Surrogate-model predictions:

Calculations on a film of YGa on CdSe (000$\bar{1}$) with ML-r2SCAN with HSE06 band edges (remark: this method failed a lab check) yield an electron barrier of -0.19 eV.